Predictions of a model fitted to DFT (not simulated directly):

Sr17UGe3P5N12 (P21), (100) surface
functional: ML-r2SCAN+rVV10
VBM depth below vacuum: 2.41 eV

Ce3ThS8 (Pm-3m)
functional: ML-HSE06
estimated E_gap: 1.40 eV

Sc3Fe3Co2Ir7 (Pmma)
functional: ML-r2SCAN
orientation-averaged linear expansion coefficient α(300 K): 8.5 ppm/°C

Si(111) contacted by V2AlC
functional: ML-r2SCAN
interface energy per unit area: 0.47 J/m²

Ta2Pd3Se8 (Pbam), Vac_Pd defect
functional: ML-HSE06
remark: further charges may be stable
(+1/0) thermodynamic transition level above the valence band edge: 0.49 eV

Ca2Ga2S5 (C2), (101) surface
functional: ML-r2SCAN+rVV10
VBM depth below vacuum: 5.87 eV

Sm6MoO12 (R-3), Zr_Sm defect
functional: ML-r2SCAN with HSE06 band edges
remark: further charges may be stable; 4f levels left out
(+1/0) thermodynamic transition level above the valence band edge: 2.64 eV

LiUNbO6 (P21/c)
functional: ML-r2SCAN
ΔE_f: -3.02 eV/atom

Fe4Ca5 (I4/mmm), (301) surface
functional: ML-RPBE
S adsorption energy (RPBE): -3.04 eV

1L SnS contacted by ZrTe2
functional: ML-r2SCAN+rVV10 with HSE06 band edges
remark: this method failed a lab check
electron injection barrier: 1.76 eV

Ga2Se2S (Imm2)
functional: ML-r2SCAN+rVV10
K_0: 38.0 GPa

Zn2HfGa (P63/mmc)
functional: ML-r2SCAN+rVV10
elastic shear modulus: 71 GPa

TiMoSe2S2 (P3m1)
functional: ML-r2SCAN+rVV10
estimated E_gap: 0.00 eV

P213 ZrOS(110) on F-43m GaSb(110)
functional: ML-r2SCAN+rVV10 with HSE06 band edges
VBM of ZrOS relative to GaSb: -2.56 eV

c-BN(110) contacted by HfPd3
functional: ML-r2SCAN
interface energy per unit area: 3.90 J/m²

glassy P77B17Hf6
functional: ML-r2SCAN
remark: a learned potential made the glass
formation energy: -0.16 eV/atom

KTh3Ti3N7 (R-3m)
functional: ML-PBEsol
elastic shear modulus: 85 GPa

glassy 57.1SiO2-28.6La2O3-14.3Al2O3 (mol%)
functional: ML-r2SCAN
remark: a learned potential made the glass
estimated gap with tail states: 4.46 eV

SnSe2(0001) [P-3m1] with a CuI(110) [F-43m] overlayer
functional: ML-r2SCAN+rVV10 with HSE06 band edges
VBM of CuI relative to SnSe2: 0.72 eV

La3SmFe4O12 (Pm)
functional: ML-HSE06
remark: 4f levels left out
estimated E_gap: 3.62 eV

NdInVN3 (P4/nmm)
functional: ML-r2SCAN
electron-phonon resistivity at 300 K: 63 μΩ cm

ordered Ga0.875Al0.125P (R3m), Vac_Al defect, in the growth that favours it most
functional: ML-r2SCAN+rVV10 with HSE06 band edges
remark: further charges may be stable
defect formation enthalpy with the Fermi energy at midgap: 3.07 eV

Si(111) contacted by CaSn3, with Al segregated at the interface
functional: ML-r2SCAN with HSE06 band edges
remark: this method failed a lab check
electron injection barrier: 0.59 eV

Nb8Ga3N4 (P-6m2)
functional: ML-r2SCAN
ΔE_f: -0.84 eV/atom

non-crystalline Zr55Co24B21
functional: ML-r2SCAN
remark: a learned potential made the glass
formation energy: -0.19 eV/atom

BP(110) contacted by VIr
functional: ML-r2SCAN
interface energy per unit area: 1.69 J/m²

ZrCu5Ga (Pnma), (110) surface
functional: ML-r2SCAN+rVV10
work function: 4.49 eV

BaSr2Sn3O9 (C2), neutral O vacancy, O-rich
functional: ML-r2SCAN
E_form: 4.27 eV

WSe2(0001) [P63/mmc] with a KDyS2(0001) [R-3m] overlayer
functional: ML-r2SCAN+rVV10 with HSE06 band edges
remark: 4f levels left out
VBM of KDyS2 relative to WSe2: 0.89 eV

bilayer BaGeF4
functional: ML-r2SCAN+rVV10
remark: this method failed a lab check
work of separation: 0.304 J/m²

glassy Ga8Si7Te85
functional: ML-HSE06
remark: a learned potential made the glass
estimated E_g (without band tails): 1.26 eV

Mn3ScO6 (Ibca)
functional: ML-r2SCAN+U and HSE06
ε_inf: 4.98